Estimated by a model fitted to DFT

Pm-3m AuZn(100) on Cmcm YGe(111) by ML-r2SCAN+rVV10 → work per unit area to separate the interface into two free surfaces 2.1 J/m^2
orthorhombic Gd3NbO7(010) grown on tetragonal Ba3SiO5(001) by ML-r2SCAN+rVV10 → work per unit area to separate the interface into two free surfaces 1.21 J/m^2
Fm-3m Rh(111) on P-3m1 TiTe2(0001) by ML-r2SCAN+rVV10 → work per unit area to separate the interface into two free surfaces 1.81 J/m^2
cubic ScPtSb(100) grown on tetragonal Rb2HgO2(001) by ML-r2SCAN+rVV10 → work per unit area to separate the interface into two free surfaces 0.3 J/m^2
cubic BaSnO3(100) grown on cubic C(100) by ML-r2SCAN+rVV10 → work per unit area to separate the interface into two free surfaces 3.22 J/m^2
cubic Laves phase LuIr2(100) grown on cubic Rb2SnCl6(100) by ML-r2SCAN+rVV10 (remark: this method failed a lab check: work of separation) → work per unit area to separate the interface into two free surfaces 0.56 J/m^2
Cu3Au-type VIr3(110) grown on cubic LaPd3(100) by ML-r2SCAN+rVV10 → work per unit area to separate the interface into two free surfaces 4.27 J/m^2
zircon-structured ZrSiO4(100) with a Ca(111) overlayer by ML-r2SCAN+rVV10 (remark: this method failed a lab check: a work of adhesion's change between two substrates) → reversible work per unit area to separate the interface into two free surfaces 1.47 J/m^2
P-62m SrP(10-10) on Immm RbO(001) by ML-r2SCAN+rVV10 → work per unit area to separate the interface into two free surfaces 0.24 J/m^2
tetragonal Y2BiO2(001) grown on cubic InSb(110) by ML-r2SCAN+rVV10 (remark: this method failed a lab check: work of separation) → work per unit area to separate the interface into two free surfaces 1.85 J/m^2
tetragonal CoSn2(101) grown on CaCu5-type YCo5(10-10) by ML-r2SCAN+rVV10 → work per unit area to separate the interface into two free surfaces 2.86 J/m^2
tetragonal Hf5Te4(110) grown on tetragonal Zr5Te4(110) by ML-r2SCAN+rVV10 → work per unit area to separate the interface into two free surfaces 1.36 J/m^2
cubic V3Ge(110) grown on L12 NbRh3(110) by ML-r2SCAN+rVV10 → work per unit area to separate the interface into two free surfaces 6.17 J/m^2
ε-GaSe(0001) grown on tetragonal Cs2HgO2(101) by ML-r2SCAN+rVV10 → work per unit area to separate the interface into two free surfaces 0.16 J/m^2
cubic TiIr3(100) grown on tetragonal Hf2Si(211) by ML-r2SCAN+rVV10 → work per unit area to separate the interface into two free surfaces 5.65 J/m^2
cubic LaNi2(100) grown on orthorhombic SrGd2O4(001) by ML-r2SCAN+rVV10 (remark: this method failed a lab check: work of separation) → work per unit area to separate the interface into two free surfaces 1.36 J/m^2